According to ML-r2SCAN+rVV10, SnIrF6 (space group C2/m, #12) has an isochoric specific heat at 298 K of 0.393 J/(g K).
At the ML-r2SCAN level, RaHf7Al7Cu7Po (space group P-3, #147) shows an isochoric specific heat at 298 K of 0.232 J/(g K).
At the ML-r2SCAN level, DyGa2O4Cl (space group P4/mmm, #123) shows an isochoric specific heat at 298 K of 0.393 J/(g K).
At the ML-r2SCAN+U level, Co3Sb4O6Cl6 (space group R3, #146) shows an isochoric specific heat at 298 K of 0.422 J/(g K).
According to ML-r2SCAN+U, Li2CrF4 (space group C2/c, #15) has an isochoric specific heat at 298 K of 0.99 J/(g K).
At the ML-r2SCAN+U level, Y2V2Cr4Ag2WO23 (space group I-4m2) shows an isochoric specific heat at 298 K of 0.499 J/(g K).
According to ML-r2SCAN, Zr4Hf3SnO12 (space group P-1, #2) has an isochoric specific heat at 298 K of 0.324 J/(g K).
According to ML-r2SCAN+rVV10, RbAu (space group Pm-3m) has an isochoric specific heat at 298 K of 0.169 J/(g K).
According to ML-r2SCAN+U, Ce2Mg3Mn2O10F2 (space group P21) has an isochoric specific heat at 298 K of 0.556 J/(g K).
According to ML-r2SCAN+rVV10, CsLiSe (space group P4/nmm, #129) has an isochoric specific heat at 298 K of 0.315 J/(g K).
At the ML-r2SCAN level, ScV2Ni4 (space group I4/mmm, #139) shows an isochoric specific heat at 298 K of 0.417 J/(g K).
At the ML-r2SCAN+rVV10 level, MnBe4PoTe3S (space group Cmme, #67) shows an isochoric specific heat at 298 K of 0.294 J/(g K).
According to ML-r2SCAN, Li14Zn10SbRu (space group Pnma, #62) has an isochoric specific heat at 298 K of 0.592 J/(g K).
At the ML-r2SCAN level, Ca2Ti2Ag (space group Immm, #71) shows an isochoric specific heat at 298 K of 0.426 J/(g K).
According to ML-r2SCAN+U, In2MgVO6 (space group P21/c, #14) has an isochoric specific heat at 298 K of 0.477 J/(g K).
At the ML-r2SCAN+U level, CuNi2O3 (space group C2/m, #12) shows an isochoric specific heat at 298 K of 0.530 J/(g K).